Surrogate-model predictions

| Crystal | Space group | System | Method | Remark | Result |
|---|---|---|---|---|---|
| CuAu-I ordered InGaAs2 | P-4m2 | Mg on Ga's site next to Te on As's site, an ordered alloy | surrogate HSE06 | - | E_b (energy cost of separating the pair) for E_F at midgap 0.45 eV |
| silicon | - | Fe in an interstitial position adjacent to a substitutional Nb impurity | estimated HSE06 | shallow levels aren't counted | (2+/+) level's depth below the conduction band minimum 0.88 eV |
| HZO | Pc, #7 | antisite O on the Zr sublattice adjacent to Ag on the Hf site, modeled as an ordered alloy | ML-estimated HSE06 | - | E_b (energy cost of separating the pair) for (Ag_Hf–O_Zr)′ formed from Ag_Hf′ + O_Zr^{×} 1.29 eV |
| aluminum nitride | - | Mn on the Al site adjacent to Mg on the Al site | ML-estimated HSE06 | shallow levels aren't counted | (0/−) level relative to the valence band maximum 1.84 eV |
| 4H-silicon carbide | P6_3mc, #186 | migration of the S_Si–Va_Si pair, 1- charge state | ML-r2SCAN | - | migration barrier 4.39 eV |
| zinc-blende boron nitride | - | F in an interstitial position adjacent to F in an interstitial position | estimated HSE06 | - | E_b (energy cost of separating the pair) for (F_i–F_i)^{•} formed from F_i^{×} + F_i^{•} 2.36 eV |
| zinc-blende GaP | F-43m | interstitial Cr next to interstitial F | surrogate HSE06 | - | E_b (energy cost of separating the pair) for (Cr_i–F_i)′ formed from Cr_i^{×} + F_i′ 0.44 eV |
| zinc(II) selenide | - | Si on the Zn site adjacent to Si on the Zn site | ML-estimated HSE06 | shallow levels aren't counted | (4+/2+) level relative to the valence band maximum 1.07 eV |
| monoclinic hafnia | P2_1/c, #14 | vacant Hf site adjacent to K on the Hf site | surrogate HSE06 | - | E_b (energy cost of separating the pair) for neutral defects 2.53 eV |
| alpha-quartz silicon dioxide | - | Sc on the Si site adjacent to Al on the Si site | ML-HSE06 | shallow levels aren't counted | (0/−) level relative to the valence band maximum 1.42 eV |
| β-Si3N4 | P63/m | C on Si's site next to interstitial Cr | surrogate HSE06 | shallow levels aren't counted | (2−/3−) level relative to the valence band maximum 5.09 eV |
| monoclinic zirconium dioxide | - | Ni in an interstitial position adjacent to S on the O site | ML-estimated HSE06 | shallow levels aren't counted | (+/0) level relative to the valence band maximum 3.14 eV |
| cubic scandia | Ia-3, #206 | Zn on the Sc site adjacent to Be on the Sc site | ML-HSE06 | - | E_b (energy cost of separating the pair) for (Be_Sc–Zn_Sc)′′ formed from Be_Sc′ + Zn_Sc′ 0.05 eV |
| c-boron arsenide | - | Be in an interstitial position adjacent to F on the As site | ML-predicted HSE06 | shallow levels aren't counted | (−/2−) level relative to the valence band maximum 1.69 eV |
| 2H-tungsten diselenide | P6_3/mmc, #194 | P on the Se site adjacent to P on the Se site | surrogate HSE06 | - | E_b (energy cost of separating the pair) for neutral defects 0.46 eV |
| C | Fd-3m | Al on C's site next to Pt on C's site | ML-estimated HSE06 | - | E_b (energy cost of separating the pair) for E_F at the CBM -0.81 eV |
| 2H-molybdenum disulphide | P6_3/mmc, #194 | O in an interstitial position adjacent to Re on the Mo site | surrogate HSE06 | shallow levels aren't counted | (+/0) level relative to the valence band maximum 1.04 eV |
| corundum aluminum oxide | R-3c, #167 | interstitial Pt (Pt_i) diffusion, 1+ charge state | estimated r2SCAN | - | migration barrier 1.76 eV |
| tetragonal STO | I4/mcm, #140 | In on the Sr site adjacent to Al on the Ti site | surrogate HSE06 | - | E_b (energy cost of separating the pair) for E_F at the CBM -0.03 eV |
| SnO2 | P42/mnm | Te migration by the interstitial mechanism, rutile, charge +2 | ML-r2SCAN | - | migration barrier 1.08 eV |
| bixbyite yttria | - | Zn on the Y site adjacent to Sr on the Y site | ML-predicted HSE06 | - | E_b (energy cost of separating the pair) for neutral defects 1.14 eV |
| wurtzite beryllia | P6_3mc, #186 | interstitial In (In_i) diffusion, 1+ charge state | estimated r2SCAN | - | migration barrier 0.99 eV |
| IGZO | P2/m, #10 | Li on the Ga site adjacent to Hf on the In site, modeled as an ordered alloy | ML-estimated HSE06 | - | E_b (energy cost of separating the pair) for neutral defects 2.75 eV |
| rhombohedral LAO | R-3c, #167 | interstitial Sb (Sb_i) diffusion, 1- charge state | ML-estimated r2SCAN | - | migration barrier 0.84 eV |